Learned estimates of DFT results for known or invented materials

Formula, Symmetry, System, Theory, Remark, Result
B6 Si1, R3̄m, (101̄4) face, ML-r2SCAN+rVV10, -, IP 5.2 eV
amorphous Ga₀.₆Ho₀.₄O₁.₅ deposited on GaN, -, -, ML-r2SCAN with hybrid band edges, a learned potential made the glass; this method failed a lab check; 4f levels left out, conduction-band offset (Ga₀.₆Ho₀.₄O₁.₅ minus GaN) 0.8 eV
amorphous Sc0.8Lu0.2O0.33N0.78 on GaN, -, -, ML-r2SCAN with hybrid band edges, a learned potential made the glass; this method failed a lab check, conduction-band offset (Sc₀.₈Lu₀.₂O₀.₃₃N₀.₇₈ minus GaN) 0.4 eV
amorphous Si77Pt23 oxide, -, -, ML-r2SCAN, a learned potential made the glass, static k value 4.9
amorphous Ge15As16S69, -, -, ML-r2SCAN+D3, a learned potential made the glass, energy of formation -0.1 eV/atom
"crystalline Mo₃ZrC₄ electrode on amorphous ZrO₂, interfacial oxygen 2 nm⁻²", -, -, ML-r2SCAN, a learned potential made the glass; this method failed a lab check, WF_eff 3.9 eV
amorphous Ti₀.₈La₀.₂O₁.₉ deposited on GaN, -, -, ML-r2SCAN with hybrid band edges, a learned potential made the glass; this method failed a lab check, conduction-band offset (Ti₀.₈La₀.₂O₁.₉ minus GaN) 0.8 eV
cuprite-structured Cu₂O(111) covered by Ir(001), -, -, ML-r2SCAN+rVV10, this method failed a lab check, work of separation 2.8 J/m2
bcc Cr, -, nickel dissolved at low concentration, ML-r2SCAN, -, impurity solution energy relative to its pure element 0.5 eV
Hg0.6875Zn0.3125Te/Hg0.5Cd0.5Se0.0625Te0.9375 on GaSb(110), -, -, ML-HSE06+SOC, this method failed a lab check, conduction-band offset (Hg₀.₅Cd₀.₅Se₀.₀₆₂₅Te₀.₉₃₇₅ minus Hg₀.₆₈₇₅Zn₀.₃₁₂₅Te) 0.0 eV
a-Ta₀.₅₇Al₀.₂₆Ca₀.₁₇OxNy (N/(N+O) = 0.21), -, -, ML-HSE06, a learned potential made the glass, estimated band gap including tail states 3.8 eV
Cu(100)/1L-HfS₂, -, -, ML-r2SCAN+rVV10, -, work of separation without relaxation 1.1 J/m2
Ag2CdSiTe4, I-42m, "P on Si's site, in the growth that favours it most", ML-r2SCAN+rVV10 with HSE06 band edges, further charges may be stable, defect formation enthalpy with the Fermi energy at midgap 1.4 eV
P20 S2 Se3 Sn10 Zn15, P1̄, -, ML-r2SCAN+rVV10, -, "isotope-pure κ_ph at room temperature, averaged over directions (BTE, r2SCAN) 15 W m-1 K-1"
Bi(0001)/1L-HfS₂, -, -, ML-r2SCAN+rVV10, -, work of separation without relaxation 0.3 J/m2
F6 Mg1 Pd1, R3̄, -, ML-r2SCAN+rVV10, without LO-TO splitting, highest-frequency Γ mode without LO–TO splitting 618 cm⁻¹
Re(0001) on NaF(001) (rock salt structure), -, -, ML-r2SCAN+rVV10 with HSE06 band edges, -, barrier height Φ_Bn 4.2 eV
Cu7 In8 K1 S16, I4̄, (100) face, ML-r2SCAN+rVV10, -, IP 4.8 eV
"a-Al₂O₃-Y₂O₃-ZrO₂ (22.7 mol% Y₂O₃ and 18.2 mol% ZrO₂, balance Al₂O₃)", -, -, ML-r2SCAN+rVV10, a learned potential made the glass, Young modulus 134 GPa
LaIr2In5, Immm, (001) surface, ML-r2SCAN, -, WF 3.6 eV
Zn3Cu5Au10, Cmmm, -, ML-r2SCAN, -, heat of formation -0.1 eV/atom
Au5 Cd1 Ga4, P4/mmm, -, ML-LDA, -, compression modulus 116 GPa
Ni1 O8 Pd3, P4₃32, temperature: 300, ML-r2SCAN, -, "isotope-pure κ_ph at room temperature, averaged over directions (BTE, r2SCAN) 60 W m-1 K-1"
body-centered tetragonal In(110)/A15 Nb₃Au(111) junction, -, -, ML-r2SCAN+rVV10, this method failed a lab check, work of separation 2.9 J/m2